Estimated by a model fitted to DFT

formula; space group; case; method; remark; result
corundum (Al2O3); -; Ag on Al's site next to Si on Al's site; surrogate HSE06; -; energy released by the reaction Ag_Al(+1) + Si_Al(+1) → Ag_Al–Si_Al(+2) -0.02 eV
4H-SiC; P63mc; Pd on C's site next to vanadium (V, which isn't a vacancy) on Si's site; ML-HSE06; -; binding energy (positive if they attract) (Pd_C(0) + vanadium_Si(0) → Pd_C–vanadium_Si(0)) 1.52 eV
o-HfO2; Pca21; Lu on Hf's site next to a vacancy of Hf; surrogate HSE06; shallow levels aren't counted; transition level above valence band (0/-1) 1.08 eV
monoclinic ZrO2; -; single Sn atom replacing Zr paired with Y on the Zr sublattice at nearest-neighbour distance; ML-estimated HSE06; -; binding energy (positive if they attract) (Sn_Zr(+1) + Y_Zr(0) → Sn_Zr–Y_Zr(+1)) 0.33 eV